Crystal  Space group  Case  Theory  Remark  Result
amorphous Al39Si32La29 oxide  -  -  ML-r²SCAN+rVV10  a learned potential made the glass  Young's modulus (Y) 88 GPa
Pd5PbSi  P4/mmm  (201) surface  ML-r2SCAN  -  E_vac − EF 4.54 eV
amorphous As22Sb20Te58  -  -  ML-r²SCAN+D3  a learned potential made the glass  estimated Eg (without band tails) 0.96 eV
MgGaGeAs3  Cm  antimony at the germanium position  ML-r²SCAN+rVV10 with HSE06 band edges  further charges may be stable  donor level (0/1+) above Ev 0.76 eV
BaAg3Sc  Fmm2  -  ML-r2SCAN  -  shear modulus μ 14.7 GPa
Fe2ScAl  P4/mmm  -  ML-PBEsol  -  K0 136 GPa
VAuF6  R-3  -  ML-r²SCAN+U  -  ΔEf -2.28 eV atom⁻¹
SrSmAlO4  I4mm  -  ML-r2SCAN  -  shear modulus μ 103 GPa
P6_3/mmc V2AlC(0001)/Fd-3m MgAl2O4(110) stack  -  -  ML-r²SCAN+rVV10 with HSE06 band edges  this method failed a lab check  electron barrier height 2.75 eV
Fe3Sn  P63/mmc  -  ML-PBEsol  -  resistivity ρ at 300 K 22.0 μΩ cm
Sn/ZnO(10-10)  -  -  ML-r²SCAN with HSE06 band edges  this method failed a lab check  electron barrier height -0.10 eV
SrO  I4/mcm  neutral strontium-site vacancy, Sr-rich limit  ML-r2SCAN  -  energy of formation 7.03 eV